Surrogate-model predictions

## γ-Ni(111)/Cu3Au-type NbIr3(110) junction
ML-r²SCAN+rVV10 results
work of separation: 4.5 J/m²

## cubic NdSe(100)/tetragonal Sr2TiO4(001) junction
ML-r²SCAN+rVV10 results
remark: this method failed a lab check: work of separation
work of separation: 0.87 J/m²

## hcp Er(10-11)/tetragonal Na2HgO2(001) junction
ML-r²SCAN+rVV10 results
remark: this method failed a lab check: work of separation
work of separation: 2.86 J/m²

## tetragonal Cr5B3(101)/cubic Co2MnGa(110) junction
ML-r²SCAN+rVV10 results
work of separation: 4.88 J/m²

## P63/mmc Er(0001) on P42/mnm V8N(100)
ML-r²SCAN+rVV10 results
work of separation: 3.73 J/m²

## Ni(001) on B2O3(01−11) (trigonal boria structure)
ML-r²SCAN+rVV10 results
remark: this method failed a lab check: a work of adhesion's change between two substrates
work of separation: 0.64 J/m²

## MAX-phase Zr2InN(0001)/orthorhombic Bi2GeO5(100) junction
ML-r²SCAN+rVV10 results
remark: this method failed a lab check: work of separation
work of separation: 4.67 J/m²

## tetragonal MgAs4(101)/hexagonal ZnO(10-10) junction
ML-r²SCAN+rVV10 results
work of separation: 1.21 J/m²

## orthorhombic Ta5B6(010)/trigonal MgBr2(0001) junction
ML-r²SCAN+rVV10 results
remark: this method failed a lab check: work of separation
work of separation: 0.32 J/m²

## tetragonal ZnSnP2(101)/tetragonal ZnCN2(110) junction
ML-r²SCAN+rVV10 results
work of separation: 0.85 J/m²

## Al-terminated 211 MAX-structured Ti2AlN(0001) with a Na(110) overlayer
ML-r²SCAN+rVV10 results
remark: this method has passed no lab check, and failed one on pairs that react
work of separation: 0.92 J/m²

## hexagonal PtSn(10-10)/orthorhombic Cu3Sn(001) junction
ML-r²SCAN+rVV10 results
work of separation: 2.25 J/m²

## Mn5Si3-type Ti5Si3(10-11)/PuBr3-type DyCl3(010) junction
ML-r²SCAN+rVV10 results
remark: this method failed a lab check: work of separation
work of separation: 1.31 J/m²

## pyrite-type PdSb2(110)/cubic BP(110) junction
ML-r²SCAN+rVV10 results
remark: this method failed a lab check: work of separation
work of separation: 1.86 J/m²

## cubic RuAl(100)/tetragonal MgSiAs2(001) junction
ML-r²SCAN+rVV10 results
remark: this method failed a lab check: work of separation
work of separation: 4.35 J/m²

## P63mc CuI(11-20) on P63mc CdSe(11-20)
ML-r²SCAN+rVV10 results
work of separation: 0.67 J/m²